Approximate values from a learned model for materials that may not exist.

## YAuAl11 (space group C2/m, monoclinic)
ML-DFT (r2SCAN) results
Ranganathan–Ostoja-Starzewski anisotropy index: 0.4

## LaMg3Zr4Fe4P8 (space group Cmmm, orthorhombic)
ML-DFT (r2SCAN) results
Ranganathan–Ostoja-Starzewski anisotropy index: 0.27

## La4MgAl (space group C2/m, monoclinic)
ML-DFT (r2SCAN) results
Ranganathan–Ostoja-Starzewski anisotropy index: 1.3

## Mn3Ir4Ga (space group P-6m2, hexagonal)
ML-DFT (r2SCAN) results
Ranganathan–Ostoja-Starzewski anisotropy index: 0.3

## Y9Mg6Zn5Ga15 (space group F-43m, cubic)
ML-DFT (r2SCAN) results
Ranganathan–Ostoja-Starzewski anisotropy index: 0.11

## CrGa6Au (space group P4/mmm)
ML-DFT (r2SCAN) results
Ranganathan–Ostoja-Starzewski anisotropy index: 0.8

## BaPdZnGa2 (space group Imm2, orthorhombic)
ML-DFT (r2SCAN) results
Ranganathan–Ostoja-Starzewski anisotropy index: 1.6

## LaNi6H6 (space group Immm)
ML-DFT (r2SCAN) results
Ranganathan–Ostoja-Starzewski anisotropy index: 0.4